Estimated by a model fitted to DFT

According to estimated r²SCAN+rVV10, Pbcn Mo2C(101) on Pm-3m LaPb3(111) has a work of separation of 2.6 J m⁻².
According to estimated r²SCAN+rVV10, a hexagonal Sr (0001)/AlB2-type YSi2 (10-11) junction has a work of separation of 1.5 J m⁻².
At the estimated r²SCAN+rVV10 level, P4/mmm TiAlN2(001) [rock salt (100)] on P-3m1 Pr2O2S(0001) (remark: this method failed a lab check: work of separation) shows a work of separation of 1.4 J m⁻².
At the estimated r²SCAN+rVV10 level, a hexagonal AuSn (10-10)/cubic LaTe (100) junction shows a work of separation of 1.2 J m⁻².
At the estimated r²SCAN+rVV10 level, Pnma Co2Si(001) on Pm-3n W(110) shows a work of separation of 5.3 J m⁻².
According to estimated r²SCAN+rVV10, Fm-3m CoSi2(110) on I-42d CuAlS2(103) (remark: this method failed a lab check: work of separation) has a work of separation of 1.6 J m⁻².
At the estimated r²SCAN+rVV10 level, a trigonal Nd2O2S (0001)/cubic CdTe (100) junction shows a work of separation of 0.4 J m⁻².
According to estimated r²SCAN+rVV10, the Sc-ended ScB2 (0001)/In (101) interface (remark: this method has passed no lab check, and failed one on pairs that react) has a work of separation of 2.3 J m⁻².
At the estimated r²SCAN+rVV10 level, a cubic CoGa (111)/fcc Ni (110) junction shows a work of separation of 4.7 J m⁻².
At the estimated r²SCAN+rVV10 level, a rhombohedral Bi (0001)/cubic ZrRh3 (100) junction shows a work of separation of 2.4 J m⁻².
At the estimated r²SCAN+rVV10 level, Co(0001) on RuO2(110) (rutile structure) (remark: this method has passed no lab check, and failed one on pairs that react) shows a work of separation of 2.8 J m⁻².
At the estimated r²SCAN+rVV10 level, a hexagonal WC (10-10)/tetragonal Cu2HgSiTe4 (001) junction (remark: this method failed a lab check: work of separation) shows a work of separation of 1.1 J m⁻².
At the estimated r²SCAN+rVV10 level, a loellingite FeAs2 (101)/half-Heusler ZrCoBi (100) junction shows a work of separation of 2.7 J m⁻².
According to estimated r²SCAN+rVV10, a tetragonal Ni2B (211)/fcc Ag (100) junction has a work of separation of 2.6 J m⁻².
According to estimated r²SCAN+rVV10, P63/mmc Ti2AlN(0001) on Pm-3m YZn(111) has a work of separation of 3.6 J m⁻².
At the estimated r²SCAN+rVV10 level, Pm-3m LaMg(111) on Pmn21 WTe2(001) shows a work of separation of 1.3 J m⁻².
At the estimated r²SCAN+rVV10 level, P42/mnm MoO2(100) on Fddd RuAl2(101) (remark: this method failed a lab check: work of separation) shows a work of separation of 2.2 J m⁻².
According to estimated r²SCAN+rVV10, a tetragonal SrHCl (001)/monoclinic AlNbO4 (001) junction has a work of separation of 0.3 J m⁻².
At the estimated r²SCAN+rVV10 level, a cubic YH2 (111)/hexagonal Nb2GaC (0001) junction shows a work of separation of 2.6 J m⁻².
According to estimated r²SCAN+rVV10, Cmcm LaRh(010) on Fd-3m NdMg2(100) has a work of separation of 1.5 J m⁻².
At the estimated r²SCAN+rVV10 level, a hexagonal Cr2AlC (0001)/cubic LaB6 (111) junction shows a work of separation of 4.1 J m⁻².
At the estimated r²SCAN+rVV10 level, I4/mcm Ta2Ni(110) on Fm-3m Co(100) shows a work of separation of 5.3 J m⁻².
According to estimated r²SCAN+rVV10, Fm-3m TbN(100) on I4/mmm Sr4P2O(001) has a work of separation of 0.8 J m⁻².
At the estimated r²SCAN+rVV10 level, P6/mmm FeSn(10-10) on P-3m1 CaCd2As2(10-11) (remark: this method failed a lab check: work of separation) shows a work of separation of 0.8 J m⁻².